# Neural-network predictions for real and hypothetical materials (not simulated directly)

With ML-r2SCAN, we obtain for a Na$_{2}$SrSb$_{2}$O$_{7}$(103) slab [I4/mmm, no. 139] an E$_{vac}$ − E$_{VBM}$ of 5.48 eV.

With ML-r2SCAN+rVV10, we obtain for a-Se-Ge-P (15 at.% Ge and 7 at.% P, balance Se) (remark: a learned potential made the glass) a density ρ of 4.08 g/cm3.

Calculations on LaUO$_{2}$Cl$_{2}$ [P4mm, no. 99] with ML-r2SCAN+U yield an electron band mass of 1.14 m_e.

With ML-DD-RSH-CAM, we obtain for In-site Mg in In$_{2}$SbP [P$\bar{4}$m2, no. 115] (remark: further charges may be stable) an acceptor ionization energy (0/-1) of 0.01 eV.

With ML-r2SCAN, we obtain for Gd$_{2}$TaO$_{5}$ [P$\bar{1}$, no. 2] a predicted band-gap energy of 0.90 eV.

With ML-r2SCAN+rVV10 with HSE06 band edges, we obtain for the Ni$_{2}$Si(101)/AlSb(110) contact (remark: this method failed a lab check) an electron barrier height of 0.88 eV.

With ML-r2SCAN+rVV10, we obtain for a-TaSiPON (15.7 at.% Ta, 12.2 at.% Si, 7 at.% P, 32.5 at.% O and 32.5 at.% N) (remark: a learned potential made the glass) a ΔE$_{f}$ of -1.91 eV/atom.

With ML-r2SCAN+U+rVV10, we obtain for KIn$_{2}$TiCl$_{6}$ [P$\bar{1}$, no. 2] a predicted band-gap energy of 1.63 eV.